Estimates from a network trained on simulations for materials that may not exist (not first-principles results):

Compound; Functional; Remark; Work of separation [J/m²]
BL Na2Sn(OH)6; ML-r2SCAN+rVV10; this method failed a lab check; 0.434
BL NbCoTe4; ML-r2SCAN+rVV10; this method failed a lab check; 0.365
BL TaAsSe4; ML-r2SCAN+rVV10; this method failed a lab check; 0.308
BL MnAs2F12; ML-r2SCAN+rVV10; this method failed a lab check; 0.243
BL ZnTe; ML-r2SCAN+rVV10; this method failed a lab check; 0.287
bilayer CdTlGaTe4; ML-r2SCAN+rVV10; this method failed a lab check; 0.281
BL LaBr2; ML-r2SCAN+rVV10; this method failed a lab check; 0.201
bilayer Li2Sn(OH)6; ML-r2SCAN+rVV10; this method failed a lab check; 0.463